Output of a DFT surrogate for real and hypothetical materials

formula  space group  theory  Im ε$_{inter}$ at ħω = 2 eV
CoNb$_2$RhRu$_2$Y$_2$  P1, #1  ML-DFT-r2SCAN  26
Pd$_2$ScZn$_2$  C2/m, #12  ML-DFT-r2SCAN  16